Crystal & Theory & Remark & Elastic modulus (E) [GPa] \\
\hline
amorphous Mo74Y17Nb9 & ML-r2SCAN & a learned potential made the glass; the modulus is about 15% above a fully relaxed glass's & 102 \\
amorphous Ba$_{0.44}$Sn$_{0.3}$La$_{0.26}$O$_{1.43}$ & ML-r²SCAN+rVV10 & a learned potential made the glass & 59 \\
amorphous Al55Cu39Ca6 oxynitride with 20% N & ML-r²SCAN+rVV10 & a learned potential made the glass & 122 \\
amorphous Se$_{0.67}$Sb$_{0.24}$Ge$_{0.09}$ & ML-r²SCAN+rVV10 & a learned potential made the glass & 17.4 \\
amorphous Si50Ca40N10 oxide & ML-r²SCAN+rVV10 & a learned potential made the glass & 72 \\
amorphous Al$_{0.74}$Si$_{0.18}$B$_{0.08}$O$_{1.59}$ & ML-r²SCAN+rVV10 & a learned potential made the glass & 128 \\
amorphous Mg66Sr34 oxide & ML-r²SCAN+rVV10 & a learned potential made the glass & 85 \\
amorphous silicon-nitrogen-hydrogen (53 at.% Si, 37 at.% N and 10 at.% H, ρ = 2.816 g/cm³) & ML-r²SCAN+rVV10 & a learned potential made the glass & 191 \\
amorphous Si90Sc5B5 oxynitride with 41% N & ML-r²SCAN+rVV10 & a learned potential made the glass & 134 \\
amorphous Al42Si31B20Ti7 oxide & ML-r²SCAN+rVV10 & a learned potential made the glass & 81 \\
amorphous Ga23Ta4Se35Te38 & ML-r²SCAN+rVV10 & a learned potential made the glass & 24.3 \\
amorphous Al$_{0.71}$Ti$_{0.16}$Hf$_{0.13}$O$_{1.65}$ & ML-r²SCAN+rVV10 & a learned potential made the glass & 156 \\